Surrogate-model predictions

When C2/m Hf2Te(001) on P63/mmc MnAs(10-10) is calculated with estimated r2SCAN+rVV10, the W_sep is 1.1 J/m^2. When MoSe2(0001) grown on HfS2(0001) is calculated with estimated r2SCAN+rVV10, the W_sep is 0.3 J/m^2. When Pm-3n V3Si(111) on I41md TaP(001) is calculated with estimated r2SCAN+rVV10, the W_sep is 5.2 J/m^2. When LaS(100) grown on LaSeF(10-10) is calculated with estimated r2SCAN+rVV10 (remark: this method failed a lab check: work of separation), the W_sep is 1 J/m^2. When NaMgF3(001) grown on BAsO4(100) is calculated with estimated r2SCAN+rVV10, the W_sep is 0.5 J/m^2. When LiGa(110) grown on HfMo2(110) is calculated with estimated r2SCAN+rVV10, the W_sep is 3 J/m^2. We ran estimated r2SCAN+rVV10 on Sr3SnO(110) grown on Ru2B3(10-10) and found that its W_sep is 1.7 J/m^2. We ran estimated r2SCAN+rVV10 on InSb(100) grown on rhombohedral MoS2(0001) and found that its W_sep is 0.3 J/m^2. We ran estimated r2SCAN+rVV10 on YNi2(110) grown on CaPtO3(110) (remark: this method failed a lab check: work of separation) and found that its W_sep is 4.9 J/m^2. When P63/mmc BaAgSb(11-20) on P-3m1 CaCd2Sb2(0001) is calculated with estimated r2SCAN+rVV10, the W_sep is 1 J/m^2. We ran estimated r2SCAN+rVV10 on K(111) grown on hexagonal La(0001) and found that its W_sep is 0.6 J/m^2. When AlAsO4(10-12) grown on P2O5(100) is calculated with estimated r2SCAN+rVV10, the W_sep is 1 J/m^2.